Machine-learning estimates, not calculations

Calculations on ZrO2(110) [Pca21] on top of ZnGeN2(010) [Pna21] with surrogate r2SCAN+rVV10 yield a work of separation W_sep of 1.53 J/m^2. With surrogate r2SCAN+rVV10, we obtain for TiSe(10-10) [P63/mmc] on top of Cu2ZnSnS4(001) [I-4] (remark: this method failed a lab check: work of separation) a work of separation W_sep of 0.6 J/m^2. Calculations on Cmcm CaPtO3(011) on Fddd RuAl2(001) with surrogate r2SCAN+rVV10 yield a work of separation W_sep of 2.77 J/m^2. Calculations on Hf2Ge(101) [I4/mcm] on top of Nb3Ge(100) [Pm-3n] with surrogate r2SCAN+rVV10 yield a work of separation W_sep of 4.11 J/m^2. With surrogate r2SCAN+rVV10, we obtain for BaSrTi2O6(110) [I4mm] [perovskite (100)] on top of RbF(100) [Fm-3m] a work of separation W_sep of 1.7 J/m^2. With surrogate r2SCAN+rVV10, we obtain for PtSe2(0001) [P-3m1] on top of CuCrO2(1-102) [R-3m] (remark: this method failed a lab check: work of separation) a work of separation W_sep of 0.5 J/m^2. With surrogate r2SCAN+rVV10, we obtain for I4/mmm WSi2(001) on Pnnm PtO2(010) (remark: this method failed a lab check: work of separation) a work of separation W_sep of 3.81 J/m^2. Calculations on Nb5Ge3(110) [I4/mcm] on top of Hf3Te2(001) [I4/mmm] with surrogate r2SCAN+rVV10 yield a work of separation W_sep of 1.23 J/m^2.